Q: What does ML-DFT-r2SCAN give for the Na–Os exchange defect in hexagonal Na2OsO4 (P-62m, hexagonal) (charge: 0)?
A: The formation energy of a close antisite pair is 3.66 eV.

Task: estimate the ML-r²SCAN with HSE06 band edges result for Li replacing Mg in majindeite (Mg2Mo3O8) (in the growth that favours it most) (remark: further charges may be stable).
Answer: formation energy for EF in the middle of the band gap 0.55 eV

Task: estimate the ML-DFT-HSE06 result for orthorhombic TlCu2PaO6 (Pca21, orthorhombic).
Answer: predicted bandgap energy 2.48 eV

Q: What does ML-DFT-HSE06 give for the rhombohedral NaSr3TaO6 (11-20) surface (R-3c, rhombohedral) (from the bulk band edges)?
A: The valence band maximum below the vacuum level is 4.51 eV.

Q: What does ML-r²SCAN+rVV10 give for Ta45As19Sb5Se31 glass (remark: a learned potential made the glass)?
A: The material density is 9.88 g/cm3.

Task: estimate the ML-r²SCAN+U and HSE06 result for Zn2Ti3O8 (P1).
Answer: εs 30.7

Q: What does ML-DFT-r2SCAN give for the (11-21) surface of ScRu3Rh2 (P6/mmm)?
A: The E_surf is 2.17 J m-2.

Q: What does ML-r²SCAN+rVV10 give for (Al2O3)0.477(La2O3)0.358(HfO2)0.165 glass (remark: a learned potential made the glass)?
A: The formation energy per atom (E_form) is -3.51 eV per atom.

Task: estimate the ML-DFT-r2SCAN result for amorphous Al50La37S13 oxide (remark: a learned potential made the glass).
Answer: formation energy per atom (ΔEf) -3.31 eV per atom

Q: What does ML-DFT-r2SCAN give for In32Ge25Si30P13 glass (remark: a learned potential made the glass)?
A: The static dielectric constant is 22.4.

Q: What does ML-r²SCAN+rVV10 with HSE06 band edges give for the SnSe2 monolayer/TiN(100) interface (remark: this method failed a lab check)?
A: The Schottky barrier Φn is 0.01 eV.

Task: estimate the ML-DFT-r2SCAN result for the orthorhombic Hf3Bi (010) surface (Cmcm, orthorhombic).
Answer: adsorption energy E_ads of N at the r2SCAN level -3.46 eV

Q: What does ML-DD-RSH-CAM with spin-orbit coupling give for orthorhombic K3Y8Te13Rh9 (P212121, orthorhombic)?
A: The predicted bandgap energy is 0.72 eV.

Task: estimate the ML-DFT-r2SCAN result for the monoclinic MgTiGaF9 (20-1) surface (C2/c, monoclinic) (from the bulk band edges).
Answer: valence band maximum below the vacuum level 11.21 eV

Q: What does ML-r²SCAN+rVV10 give for orthorhombic CsYHgS3 (Cmcm, orthorhombic)?
A: The CBM effective mass is 0.37 m_0.

Q: What does ML-r²SCAN with HSE06 band edges give for a NbIr/4H-SiC(000-1) Schottky junction (remark: this method failed a lab check)?
A: The Schottky barrier Φn is 1.07 eV.

Q: What does ML-DFT-r2SCAN give for crystalline MoZrC2 on amorphous SiO2 (remark: a learned potential made the glass)?
A: The unrelaxed Wad is 0.95 J m-2.

Q: What does ML-r²SCAN+rVV10 give for the phosphorene monolayer/RuAl(110) interface?
A: The work per unit area to rigidly separate the interface is 3.83 J m-2.

Task: estimate the ML-r²SCAN+rVV10 result for monoclinic IrP2O5 (C2, monoclinic).
Answer: formation energy per atom -1.78 eV per atom

Q: What does an ML model of a learned potential give for Si4As61Te26Se9 glass?
A: The mass density ρm is 4.83 g/cm3.

Task: estimate the ML-DFT-r2SCAN result for Tl in Cu at 850 K.
Answer: free energy of grain boundary segregation -0.72 eV

Q: What does ML-DFT-r2SCAN give for a neutral Ni vacancy in Hf6Ni7Al16 (Fm-3m) (Ni-rich)?
A: The formation energy E_f is 2.16 eV.

Q: What does ML-DFT-r2SCAN give for cubic TeSO5 (Fm-3m, cubic)?
A: The CBM effective mass is 0.65 m_0.

Q: What does ML-DFT-r2SCAN give for tetragonal HfPd6Sn (P4/mmm, tetragonal)?
A: The modulus of rigidity is 77 GPa.

Q: What does ML-r²SCAN+rVV10 with HSE06 band edges give for the SnSe2 monolayer/NbN(100) interface (remark: this method failed a lab check)?
A: The Schottky barrier Φn is 0.02 eV.

Task: estimate the ML-DFT-r2SCAN result for the cubic MgAg2Au (100) surface (Fm-3m, cubic).
Answer: electron work function 4.18 eV

Q: What does ML-DFT-r2SCAN give for monoclinic WTe (C2/m, monoclinic)?
A: The incompressibility is 30.9 GPa.

Task: estimate the ML-DFT-r2SCAN result for tetragonal Sc5PtSb2 (I4/mcm, tetragonal).
Answer: formation energy per atom -0.99 eV per atom

Task: estimate the ML-HSE06 + SOC result for ZnS/GaAs0.9375P0.0625 on GaAs(001) (remark: this method failed a lab check).
Answer: conduction band step from ZnS to GaAs0.9375P0.0625 -0.10 eV

Task: estimate the ML-TASK result for triclinic Cs2Hf3Th4O15 (P-1, triclinic).
Answer: predicted bandgap energy 5.33 eV

Q: What does ML-r²SCAN+rVV10 give for the (110) surface of CdZnSeS (Pca21)?
A: The valence band maximum below the vacuum level is 6.14 eV.

Q: What does ML-DFT-r2SCAN give for trigonal Mg4Rh2Ag3 (P-3m1, trigonal)?
A: The formation energy per atom is -0.28 eV per atom.